Estimated by a model fitted to DFT

Within ML-estimated r2SCAN+rVV10, a dizirconium silicide (211)/Nb4O5(100) junction is found to have a work of separation of 3.6 J m⁻². a potassium nitrate (11-20)/beryllium selenide (110) junction was studied in ML-estimated r2SCAN+rVV10, where its work of separation equals 0.5 J m⁻². Fm-3m Cu(100) on P-3m1 Ta2C(01-11) was studied in ML-estimated r2SCAN+rVV10, where its work of separation equals 3.5 J m⁻². a terbium(0001)/tungsten mononitride (10-10) junction was studied in ML-estimated r2SCAN+rVV10, where its work of separation equals 3.5 J m⁻². Within ML-estimated r2SCAN+rVV10, a magnesium diboride (10-11)/ditantalum nitride (0001) junction is found to have a work of separation of 4.4 J m⁻². a ruthenium(10-10)/aluminum phosphide (100) junction was studied in ML-estimated r2SCAN+rVV10 (remark: this method failed a lab check: work of separation), where its work of separation equals 3.4 J m⁻². P4/mbm V3B2(100) on F-43m InSb(100) was studied in ML-estimated r2SCAN+rVV10 (remark: this method failed a lab check: work of separation), where its work of separation equals 2.5 J m⁻². calcium(001)/magnesium diboride (10−11) (aluminium diboride structure) was studied in ML-estimated r2SCAN+rVV10 (remark: this method has passed no lab check, and failed one on pairs that react), where its work of separation equals 1.7 J m⁻². a fcc cobalt(111)/molybdenum disilicide (110) junction was studied in ML-estimated r2SCAN+rVV10, where its work of separation equals 4.2 J m⁻². Fm-3m YB12(110) on R3c BiAlO3(11-20) was studied in ML-estimated r2SCAN+rVV10 (remark: this method failed a lab check: work of separation), where its work of separation equals 2.8 J m⁻². Within ML-estimated r2SCAN+rVV10, an YGe3(010)/tetragonal barium titanate (100) junction (remark: this method failed a lab check: work of separation) is found to have a work of separation of 3.3 J m⁻². Within ML-estimated r2SCAN+rVV10, an AlInP2(112) [zincblende (110)]/CaGeN2(001) junction is found to have a work of separation of 1.6 J m⁻². Within ML-estimated r2SCAN+rVV10, a cuprous chromite (01-12)/InGaO3(11-20) junction is found to have a work of separation of 1.3 J m⁻². an indium fluoride (0001)/RbNdSe2(0001) junction was studied in ML-estimated r2SCAN+rVV10, where its work of separation equals 0.8 J m⁻². a copper tantalum sulfide (100)/potassium iodide (100) junction was studied in ML-estimated r2SCAN+rVV10, where its work of separation equals 0.5 J m⁻². Within ML-estimated r2SCAN+rVV10, a titanium monosilicide (001)/calcium chromate (100) junction (remark: this method failed a lab check: work of separation) is found to have a work of separation of 1.6 J m⁻². a zinc(0001)/YCu5(0001) junction was studied in ML-estimated r2SCAN+rVV10, where its work of separation equals 2.8 J m⁻². Fm-3m Pd(110) on Fm-3m CaF2(111) was studied in ML-estimated r2SCAN+rVV10 (remark: this method failed a lab check: work of separation), where its work of separation equals 0.6 J m⁻². Within ML-estimated r2SCAN+rVV10, a Nb3B4(101)/magnesium(10-10) junction is found to have a work of separation of 3 J m⁻². Within ML-estimated r2SCAN+rVV10, a palladium(111)/divanadium carbide (010) junction is found to have a work of separation of 4.7 J m⁻². an iron monosilicide (100)/lead chloride (001) junction was studied in ML-estimated r2SCAN+rVV10, where its work of separation equals 0.8 J m⁻². R-3m PdCoO2(01-15) on Fm-3m ScSe(100) was studied in ML-estimated r2SCAN+rVV10, where its work of separation equals 2.9 J m⁻². Within ML-estimated r2SCAN+rVV10, P-6m2 WC(10-10) on P4/mmm BaNb4O6(100) is found to have a work of separation of 4.9 J m⁻². Within ML-estimated r2SCAN+rVV10, rhenium(0001)/Si-terminated lanthanum oxyorthosilicate (010) (X1 oxyorthosilicate structure) (remark: this method failed a lab check: a work of adhesion's change between two substrates) is found to have a work of separation of 1.1 J m⁻². Within ML-estimated r2SCAN+rVV10, cerium(111)/tantalum pentoxide (111) (B-type pentoxide structure) (remark: this method failed a lab check: a work of adhesion's change between two substrates) is found to have a work of separation of 2.1 J m⁻². a tantalum nitride (11-20) (P-62m)/barium indate (100) junction was studied in ML-estimated r2SCAN+rVV10 (remark: this method failed a lab check: work of separation), where its work of separation equals 2.1 J m⁻². Within ML-estimated r2SCAN+rVV10, P21212 Pd7Se4(110) on Pnma SrCO3(001) (remark: this method failed a lab check: work of separation) is found to have a work of separation of 0.7 J m⁻². Pm-3m PrHg(110) on R-3m PdCoO2(01-12) was studied in ML-estimated r2SCAN+rVV10, where its work of separation equals 2.7 J m⁻². Within ML-estimated r2SCAN+rVV10, a Ca4P2O(001)/silver indium telluride (001) junction is found to have a work of separation of 1.1 J m⁻². Pm-3m LaAlO3(110) on Pna21 ZnSiN2(010) was studied in ML-estimated r2SCAN+rVV10, where its work of separation equals 2 J m⁻². a Nb21S8(100)/BaPdS2(010) junction was studied in ML-estimated r2SCAN+rVV10 (remark: this method failed a lab check: work of separation), where its work of separation equals 1.9 J m⁻². Within ML-estimated r2SCAN+rVV10, a Ti2GaN(0001)/gallium arsenide (111)A junction (remark: this method failed a lab check: work of separation) is found to have a work of separation of 2.9 J m⁻².